Surrogate-model predictions

compound & case & functional & remark & transition level above valence band (-1/-2) [eV] \\
\hline
monoclinic HfO$_{2}$ & Co$_\text{i}$–Lu$_\text{Hf}$ pair & surrogate HSE & shallow levels aren't counted & 5.31 \\